Estimated by a model fitted to DFT

Q: What does estimated HSE give for N_O–Nb_Ga in monoclinic Ga2O3 (remark: shallow levels aren't counted)?
A: The (+/0) charge transition level below the CBM is 0.61 eV.